Estimates from a network trained on simulations for known or invented materials (not simulated directly):

With ML-r2SCAN+rVV10, we obtain for Pm-3m ScPd3(110) on Pm-3m HoTl(110) (remark: this method failed a lab check) a work of separation per unit area of 3.5 J/m².